Estimated by a model fitted to DFT

Calculations on cadmium at the hafnium position next to barium at the hafnium position in monoclinic HfO2 with surrogate HSE yield an association energy ((Ba_Hf-Cd_Hf)[0] formed from Ba_Hf[0] + Cd_Hf[0], energy cost of separating the pair) of 1.32 eV.

With estimated HSE, we obtain for Li on Ga's site next to a vacancy of Ga in wurtzite GaN in P63mc an association energy (Fermi level at the conduction band minimum, energy cost of separating the pair) of -2.25 eV.